Machine-learning estimates, not calculations

[ML-estimated r2SCAN] SiC (space group P63mc), S migration by the vacancy mechanism, 4H, on C's site, paired with a vacancy of C, charge +2: migration barrier = 4.83 eV
[ML-predicted r2SCAN] GaN (space group P63mc), Cl substituting N and migrating via a N vacancy carrying total charge +3, wurtzite: migration barrier = 3.86 eV
[ML-predicted HSE06] InGaAs2 (space group P-4m2), Mo_int with charge +1, ordered zinc-blende: migration energy = 0.76 eV
[surrogate r2SCAN] silicon, -1 state of the Cu_Si-V_Si pair: migration enthalpy = 1.35 eV
[ML-predicted HSE06] WS2 (space group P63/mmc), Sn interstitial [0], bulk 2H: migration barrier = 1.18 eV
[ML-predicted r2SCAN] GeO2 (space group P3121), interstitial Mo [0], α-quartz: long-range migration barrier = 1.5 eV
[ML-estimated HSE06] HfZrO4 (space group Pc), interstitial Al atoms carrying total charge +1, ordered ferroelectric: migration barrier = 2.03 eV
[surrogate r2SCAN] ZnO (space group P63mc), interstitial Au diffusion, wurtzite, charge -1: kinetic barrier to long-range diffusion = 0.88 eV